Learned estimates of DFT results for known or invented materials

Compound & Symmetry & Functional & Plasma frequency [eV] \\
\hline
hexagonal Sc2LaGa6 & #191 & ML-r2SCAN & 4.2 \\
TiTa3Au4 & Pmm2 & ML-r2SCAN & 3.9 \\
tetragonal Pu6Nb2Al3InN4 & #123 & ML-r2SCAN & 1.5 \\
orthorhombic La3Ru2Zn7 & #65 & ML-r2SCAN & 3.0 \\
tetragonal Zr7Ta8N7 & #115 & ML-r2SCAN & 3.6 \\
tetragonal Ta10Al12Zn5Ga8 & #99 & ML-r2SCAN & 2.8 \\
triclinic La27Ir17Zn & #2 & ML-r2SCAN & 1.6 \\
monoclinic GdWSb2 & #5 & ML-r2SCAN+U & 2.2 \\
tetragonal Y2Ga7In & #115 & ML-r2SCAN & 4.7 \\
ScYPdGa & Amm2 & ML-r2SCAN & 3.2 \\
cubic NbW2Mo & #216 & ML-r2SCAN & 7.2 \\
rhombohedral Mg3Co8Al & #160 & ML-r2SCAN & 5.1 \\